Estimated by a model fitted to DFT

compound; space group; system; theory; result
diamond-cubic Ge; Fd-3m; Fe(i)–Al(Ge) center; ML-predicted hybrid DFT (HSE06); pairing energy ((Al(Ge)–Fe(i))[1+] from Al(Ge)[1-] + Fe(i)[1+] + h⁺, positive means attraction) 0.59 eV
monoclinic ZrO2; P21/c; Ni(i)–Cd(Zr) center; ML-estimated hybrid DFT (HSE06); pairing energy (neutral pair from neutral constituents, positive means attraction) 4.6 eV
monoclinic HfO2; -; N(i)–Si(O) center; ML-hybrid DFT (HSE06); pairing energy (neutral pair from neutral constituents, positive means attraction) 3.45 eV
zinc blende InP; -; V(In)–Hf(In) center; ML-estimated hybrid DFT (HSE06); pairing energy ((Hf(In)–V(In))[2-] from Hf(In)[1+] + V(In)[3-], positive means attraction) 1.01 eV
4H-SiC; -; Cl(C)–Cl(C) center; ML-predicted hybrid DFT (HSE06); pairing energy ((Cl(C)–Cl(C))[0] from Cl(C)[0] + Cl(C)[0], positive means attraction) 1.17 eV
wurtzite GaN; P63mc; O(N)–Cl(N) center; ML-estimated hybrid DFT (HSE06); pairing energy (neutral pair from neutral constituents, positive means attraction) 0.27 eV
wurtzite AlN; -; Al(i)–Mn(Al) center; ML-estimated hybrid DFT (HSE06); pairing energy (neutral pair from neutral constituents, positive means attraction) 4.64 eV
cubic diamond (C); -; Be(C)–Au(C) center; ML-hybrid DFT (HSE06); pairing energy ((Au(C)–Be(C))[1-] from Au(C)[0] + Be(C)[1-], positive means attraction) 4.49 eV